At the ML-r2SCAN+rVV10 level, KNbBr6 (C2/c) shows a Young's modulus of 18 GPa.
According to ML-DFT (r2SCAN), RuNiZnGe (F-43m, no. 216) has a formation energy with spin-orbit coupling of -0.2 eV/atom.
At the ML-DFT (r2SCAN) level, Ba2YBiO6 (R-3) shows a r2SCAN gap without the coupling of 2.8 eV.
According to ML-r2SCAN+U, Y2Mg2O5 (P21/c, no. 14) has a density of 4.6 g/cm³.
At the ML-DFT (r2SCAN) level, Li2ScIO6 (R3, no. 146) shows a reflectance below the gap of 0.10.
At the ML-DFT (r2SCAN) level, Mg4NiIn3 (P4/mmm, no. 123) shows a reflectance (450 nm) of 76 %.
According to ML-r2SCAN+rVV10, BaBi2S4 (Pnma) has a formation energy with spin-orbit coupling of -1.0 eV/atom.
According to ML-DFT (r2SCAN), CuIn3Se5 (P1, no. 1) (evaluated at temperature T = 300 K) has a tunnelling percent of conductivity of 3.
At the ML-r2SCAN with HSE06 band edges level, a Ho atom occupying an Al lattice site (Ho_Al) in K3Al2As3 (P21/m, no. 11) (Δμ at the growth limit of lowest defect ΔHf) (remark: further charges may be stable) shows a formation energy with Fermi level at valence band top (charge 0) of 1.1 eV.
At the ML-r2SCAN+rVV10 level, InSn2Te3 (Immm) shows a resistivity times mean free path of 27 ×10⁻¹⁶ Ω m².
According to ML-DFT (r2SCAN), La6IrPt5 (C2/m, no. 12) has an interband ε2 (2 eV) of 17.
According to ML-DFT (r2SCAN), Sr6Ac3Ta2VO18 (P1, no. 1) has a distance to the next conduction band of its spin of 0.0 eV.
At the ML-r2SCAN+rVV10 level, ordered OsI2.625Br0.375Cl (P-1, no. 2) shows a volume of 32 Å³ per atom.
According to ML-DFT (r2SCAN), VSc2Ir (Ama2) has an interband ε2 (0.75 eV) of 46.
According to ML-r2SCAN+rVV10, a NbTe4(100) (P4/mcc)/GaSb(111)B (F-43m) stack, lattice match 3 has a shortest distance across of 2.6 Å.
At the ML-DFT (r2SCAN) level, YZr2Al3Cu4 (P-1, no. 2) shows a Poisson ratio of 0.28.
According to ML-DFT (r2SCAN), Ti2AuC (P63/mmc, no. 194) has an absorption of a small sphere in water (400 to 700 nm) of 16 μm²/μm³.
At the ML-DFT (r2SCAN) level, ordered Y3Al2.5Ga1.5Si2 (Cmmm, no. 65) shows a sunlight absorbed by an opaque piece of 43 %.
According to ML-r2SCAN+rVV10, C6F6ZnNO3P (P-1, no. 2) has an elastic constant (C44) of 9 GPa.
According to ML-DFT (r2SCAN), Zr2NiGa8 (P4/mmm, no. 123) has a density of 7.3 g/cm³.
According to ML-r2SCAN + spin-orbit coupling, Ge2Hf2O7 (P-1, no. 2) has a conduction spin splitting coefficient α of 0.000 eV Å.
According to ML-r2SCAN+U, Ni2Nb3AsO12 (Cmm2, no. 35) has a largest atomic moment of 1.7 μB.
At the ML-r2SCAN+rVV10 shifted to the HSE06 gap level, C9In3Cl3N4O5 (P21) shows an onset of direct absorption at 1 per μm of 3.0 eV.
At the ML-DFT (r2SCAN) level, Ba2AgAu3Ga4 (P-4m2) shows a states at the Fermi level of 0.55 per eV per atom.